Output of a DFT surrogate for possibly hypothetical materials (not simulated directly).

1. aluminum chloride (AlCl3) (P4/nmm), Cl self-interstitial (Cl_i): ML-r²SCAN with HSE06 band edges (remark: further charges may be stable) transition level above valence band (+1/0) 1.9 eV
2. lithium magnesium ruthenium hydride (LiMg2RuH7) (P63/mmc), Al at the Mg position (Al_Mg): ML-r²SCAN with HSE06 band edges (remark: further charges may be stable) transition level above valence band (+1/0) 4.3 eV
3. Si16C17 (P31m), C self-interstitial (C_i): ML-DD-RSH-CAM (remark: further charges may be stable) transition level above valence band (+1/0) 1.3 eV
4. pyrochlore Lu2Sn2O7, Zr at the Lu position (Zr_Lu): ML-r²SCAN with HSE06 band edges (remark: further charges may be stable) transition level above valence band (+1/0) 4.1 eV
5. cadmium beryllium selenide (CdBeSe2) (Pna21), Cu at the Be position (Cu_Be): ML-hybrid DFT (HSE06) (remark: further charges may be stable) transition level above valence band (+1/0) 0.0 eV
6. MgSc2S4 (Fd-3m), Zr on Mg's site: ML-r²SCAN with HSE06 band edges (remark: further charges may be stable) transition level above valence band (+1/0) 2.5 eV
7. Cs3IO5 (Cmcm), H at the O position (H_O): ML-r²SCAN with HSE06 band edges (remark: further charges may be stable) transition level above valence band (+1/0) 1.9 eV
8. Sr-Ca-Sn compound SrCaSn (Pnma), Zr at the Ca position (Zr_Ca): ML-r²SCAN with HSE06 band edges (remark: further charges may be stable) transition level above valence band (+1/0) 0.5 eV
9. Si (Fd-3m), substitutional Pd (Pd_Si): ML-r²SCAN with HSE06 band edges (remark: further charges may be stable) transition level above valence band (+1/0) 0.3 eV
10. Rb2Na2Np2Te3Se4 (P21/c), Te antisite on the Np site (Te_Np): ML-DD-RSH-CAM (remark: further charges may be stable) transition level above valence band (+1/0) 0.6 eV
11. lutetium indium oxide (LuInO3) (Pnma), O self-interstitial (O_i): ML-DD-RSH-CAM (remark: further charges may be stable) transition level above valence band (+1/0) 1.4 eV
12. potassium tin oxide (K2Sn2O3) (C2/m), O self-interstitial (O_i): ML-DD-RSH-CAM (remark: further charges may be stable) transition level above valence band (+1/0) 0.5 eV
13. chromium sulfide (CrS3) (P-1), S self-interstitial (S_i): ML-hybrid DFT (HSE06) (remark: further charges may be stable) transition level above valence band (+1/0) 0.4 eV
14. ordered Hf0.25Zr0.75O2 (I-42m), Ta at the Zr position (Ta_Zr): ML-r²SCAN with HSE06 band edges (remark: further charges may be stable) transition level above valence band (+1/0) 4.6 eV
15. hafnium sulfide (HfS2) (P-3m1), F at the S position (F_S): ML-r²SCAN+rVV10 with HSE06 band edges (remark: further charges may be stable) transition level above valence band (+1/0) 1.8 eV
16. sodium rhodium oxide (NaRhO2) (R-3m), Rh antisite on the Na site (Rh_Na): ML-hybrid DFT (HSE06) (remark: further charges may be stable) transition level above valence band (+1/0) 1.0 eV
17. strontium rhodium tantalum oxide (Sr4RhTaO8) (Cmmm), W at the Ta position (W_Ta): ML-hybrid DFT (HSE06) (remark: further charges may be stable) transition level above valence band (+1/0) 2.3 eV
18. barium yttrium copper telluride (BaYCuTe3) (Cmcm), Fe at the Cu position (Fe_Cu): ML-r²SCAN+rVV10 with HSE06 band edges (remark: further charges may be stable) transition level above valence band (+1/0) 0.7 eV
19. Hf2GeO6 (I41/a), O self-interstitial (O_i): ML-r²SCAN with HSE06 band edges (remark: further charges may be stable) transition level above valence band (+1/0) 1.1 eV
20. Rb2BiPO5 (P63/mmc), O vacancy (V_O): ML-hybrid DFT (HSE06) (remark: further charges may be stable) transition level above valence band (+1/0) 2.2 eV
21. barium calcium magnesium phosphide (BaCaMgP2) (P3m1), Ca antisite on the Ba site (Ca_Ba): ML-r²SCAN+rVV10 with HSE06 band edges (remark: further charges may be stable) transition level above valence band (+1/0) 0.0 eV
22. rubidium scandium telluride (RbScTe4) (P4/nbm), Sc self-interstitial (Sc_i): ML-DD-RSH-CAM (remark: further charges may be stable) transition level above valence band (+1/0) 0.8 eV
23. YMo2SbO9 (C2/c), Cl at the O position (Cl_O): ML-r²SCAN with HSE06 band edges (remark: further charges may be stable) transition level above valence band (+1/0) 2.7 eV
24. platinum oxide (PtO2) (R-3m), O vacancy (V_O): ML-r²SCAN+rVV10 with HSE06 band edges (remark: further charges may be stable) transition level above valence band (+1/0) 0.6 eV
25. CdGa2SiP4 (P-42m), Se at the Si position (Se_Si): ML-r²SCAN with HSE06 band edges (remark: further charges may be stable) transition level above valence band (+1/0) 0.9 eV
26. zinc beryllium oxide (Zn2BeO3) (Imm2), F at the O position (F_O): ML-r²SCAN with HSE06 band edges (remark: further charges may be stable) transition level above valence band (+1/0) 3.5 eV
27. LiCu4B9C12N9I5 (P1), Mg at the Li position (Mg_Li): ML-r²SCAN with HSE06 band edges (remark: further charges may be stable) transition level above valence band (+1/0) 1.2 eV
28. half-Heusler ZrCoBi, Co vacancy (V_Co): ML-r²SCAN with HSE06 band edges (remark: further charges may be stable) transition level above valence band (+1/0) 1.1 eV
29. Ca5Si2N6 (C2/m), Nd on Ca's site: ML-r²SCAN with HSE06 band edges (remark: further charges may be stable; 4f levels left out) transition level above valence band (+1/0) 3.1 eV
30. GeO2 (P42/mnm), N on O's site: ML-r²SCAN with HSE06 band edges (remark: further charges may be stable) transition level above valence band (+1/0) 0.2 eV
31. HgCdTeSe (R3m), interstitial H: ML-hybrid DFT (HSE06) (remark: further charges may be stable) transition level above valence band (+1/0) 0.4 eV
32. indium aluminum oxide (InAlO3) (R-3), Al antisite on the In site (Al_In): ML-hybrid DFT (HSE06) (remark: further charges may be stable) transition level above valence band (+1/0) 0.6 eV